{"compound": "amorphous SiO2/HfO2 interface modified by an oxide layer of 75 at.% Al and 25 at.% Ta on a cation basis", "method": "ML-r2SCAN meta-GGA", "remark": "a learned potential made the glass; this method failed a lab check; the HfO2 is largely crystalline", "threshold shift [V]": 0.147}
{"compound": "In3K3ScSe12Tl3Y2", "space_group": "P1", "method": "ML-HSE06+D3", "energy of formation [eV per atom]": -1.22}
{"compound": "CdSe2", "space_group": "I4_122", "system": "300 K", "method": "ML-r²SCAN+rVV10", "isotopically pure lattice thermal conductivity [W/(m K)]": 1.91}
{"compound": "Cu2HfO3", "space_group": "P6_3/mcm", "method": "ML-HSE06 hybrid DFT", "estimated band gap [eV]": 3.06}
{"compound": "Br18Cl2Cu7Np3", "space_group": "P2_1/c", "method": "ML-r²SCAN+U+rVV10", "mean electron mass [electron masses]": 23.0}
{"compound": "In0.3125Al0.6875As0.5P0.5/InAlP (37.5% In) heterostructure (substrate: InAs(001))", "method": "ML-HSE06 + SOC", "remark": "this method failed a lab check", "hole barrier from the first layer into the second [eV]": 0.11}
{"compound": "O6SnTeZr", "space_group": "C2/c", "method": "ML-r²SCAN and HSE06", "static permittivity": 24.4}
{"compound": "GeSn (6.25% Sn)/Al0.1875Ga0.8125As0.8125Sb0.1875 heterostructure (substrate: InP(001))", "method": "ML-HSE06 + SOC", "remark": "this method failed a lab check", "electron barrier from the first layer into the second [eV]": 0.32}